Estimates for ideal, clean interfaces

According to ML-r²SCAN+rVV10, the interface between Pd(001) and GaN(10−10) (remark: this method failed its lab check) has an ideal work of separation of 2.6 J/m^2.
At the ML-r²SCAN+rVV10 level, the tetragonal Cu2ZnGeS4(110)/orthorhombic YAlO3(100) interface shows an ideal work of separation of 0.99 J/m^2.
At the ML-r²SCAN+rVV10 level, the hexagonal MgTe(10-10)/TiO2(110) (P42/mnm) interface shows an ideal work of separation of 0.59 J/m^2.
At the ML-r²SCAN+rVV10 level, P-6m2 NbN(10-11) on P-3m1 SnS2(0001) (remark: this method failed a lab check: work of separation) shows an ideal work of separation of 2.91 J/m^2.
At the ML-r²SCAN+rVV10 level, the cubic ZrIr3(111)/cubic BaNbO3(111) interface shows an ideal work of separation of 4.38 J/m^2.
According to ML-r²SCAN+rVV10, the hexagonal Ta4AlC3(0001)/cubic PdCu3(100) interface has an ideal work of separation of 4.6 J/m^2.
At the ML-r²SCAN+rVV10 level, the orthorhombic Ru2Si(010)/cubic CsHgF3(110) interface (remark: this method failed a lab check: work of separation) shows an ideal work of separation of 1.62 J/m^2.
According to ML-r²SCAN+rVV10, Fm-3m Co(110) on P-3m1 HfTe2(0001) has an ideal work of separation of 1.27 J/m^2.